Properties predicted by machine learning for materials that may not exist (not simulated directly).

RhRuCrGe (F-43m, #216), (111)-oriented surface
functional: ML-RPBE
DFT-RPBE adsorption energy E_ads of O: -0.45 eV

Ni₁₄VGe (Pmmm, #47), (011)-oriented surface
functional: ML-RPBE
DFT-RPBE adsorption energy E_ads of N: -0.63 eV

Ba8Ta7O24 (P3m1), (11-21) surface
functional: an ML model of the study of adsorption in HSE06 (starting from r2SCAN's structures)
H adsorption energy (HSE06): -0.73 eV

LiHf₅Sb₃ (P6₃/mcm, #193), (10-10)-oriented surface
functional: an ML model of the study of adsorption in HSE06+D4 (starting from r2SCAN's structures)
CO adsorption energy (HSE06+D4): -2.86 eV